Output of a DFT surrogate:

Compound	Space group	Functional	Result
Mg4RhPd2Au	R-3m	ML-DFT (r2SCAN)	absorptive part of the interband relative permittivity at 3 eV 7.42
Ni₃ZnAs	No. 59	ML-DFT (r2SCAN)	width of the energy range where the principal components of Re ε differ in sign 0.000 eV